Machine-learning estimates for known or invented materials (not first-principles results):

Im-3m Ta(110) on R-3 Ba2BiSbO6(0001) by ML-r²SCAN+rVV10 (remark: this method failed a lab check) → work of separation 2.19 J/m²
tetragonal CdAs2(100)/orthorhombic Rb2PtS2(001) by ML-r²SCAN+rVV10 (remark: this method failed a lab check) → work of separation 0.55 J/m²
orthorhombic BaGeO3(001)/monoclinic ZrSe3(001) by ML-r²SCAN+rVV10 (remark: this method failed a lab check) → work of separation 0.31 J/m²
cementite-type Cr3C(001)/tetragonal Cu2CdSnS4(001) by ML-r²SCAN+rVV10 (remark: this method failed a lab check) → work of separation 3.33 J/m²
hexagonal MgB2(10-10)/orthorhombic BaTiO3(100) by ML-r²SCAN+rVV10 (remark: this method failed a lab check) → work of separation 2.37 J/m²
orthorhombic BaZnF4(110)/fluorite CaF2(110) by ML-r²SCAN+rVV10 (remark: this method failed a lab check) → work of separation 1.09 J/m²
P4/mcc NbTe4(100) on P213 RuSi(100) by ML-r²SCAN+rVV10 (remark: this method failed a lab check) → work of separation 1.36 J/m²
Pnma Ni2Si(101) on R-3c Al2O3(0001) by ML-r²SCAN+rVV10 (remark: this method failed a lab check) → work of separation 1.46 J/m²
orthorhombic NiGe(101)/cubic PbTiO3(100) by ML-r²SCAN+rVV10 (remark: this method failed a lab check) → work of separation 1.36 J/m²
cubic CsCl(110)/tetragonal Sr2TiO4(001) by ML-r²SCAN+rVV10 (remark: this method failed a lab check) → work of separation 0.43 J/m²
cubic Cs2PbCl6(111)/perovskite GdScO3(001) by ML-r²SCAN+rVV10 (remark: this method failed a lab check) → work of separation 0.72 J/m²
cubic LaSn3(110)/TiO2(100) (P42/mnm) by ML-r²SCAN+rVV10 (remark: this method failed a lab check) → work of separation 1.08 J/m²
cubic InP(100)/hexagonal MoSe2(0001) by ML-r²SCAN+rVV10 (remark: this method failed a lab check) → work of separation 0.35 J/m²
P63/mmc Ti2GaC(10-10) on P-3m1 HfS2(0001) by ML-r²SCAN+rVV10 (remark: this method failed a lab check) → work of separation 0.77 J/m²
cubic YP(100)/β-Mo2N(001) by ML-r²SCAN+rVV10 (remark: this method failed a lab check) → work of separation 2.05 J/m²
ferroelectric orthorhombic ZrO2(100)/cubic AlP(110) by ML-r²SCAN+rVV10 (remark: this method failed a lab check) → work of separation 1.46 J/m²
TaN(10-10) (P-6m2)/orthorhombic PdP2O6(010) by ML-r²SCAN+rVV10 (remark: this method failed a lab check) → work of separation 0.41 J/m²
hexagonal AuSn(10-10)/hexagonal Li3As(0001) by ML-r²SCAN+rVV10 (remark: this method failed a lab check) → work of separation 0.87 J/m²
P21/c LaTaO4(001) on I41/amd ZrSiO4(110) by ML-r²SCAN+rVV10 (remark: this method failed a lab check) → work of separation 1.25 J/m²
orthorhombic AuSn4(010)/tetragonal Ca2ZnN2(001) by ML-r²SCAN+rVV10 (remark: this method failed a lab check) → work of separation 0.93 J/m²
cubic InSb(100)/cubic ScF3(110), fit 2 by ML-r²SCAN+rVV10 (remark: this method failed a lab check) → work of separation 0.43 J/m²
tetragonal SnO2(101)/cubic AuZn(100), fit 4 by ML-r²SCAN+rVV10 (remark: this method failed a lab check) → work of separation 2.03 J/m²
L12 CuAu3(110)/trigonal CaCd2Sb2(10-11) by ML-r²SCAN+rVV10 (remark: this method failed a lab check) → work of separation 1.54 J/m²
tetragonal TiAl3(112)/cubic LuNiSb(110) by ML-r²SCAN+rVV10 (remark: this method failed a lab check) → work of separation 2.35 J/m²